P4/nmm BiOBr(001) on F-43m CdSe(100) by ML-r2SCAN+rVV10 with HSE06 band edges -> valence offset (film less substrate) -2.30 eV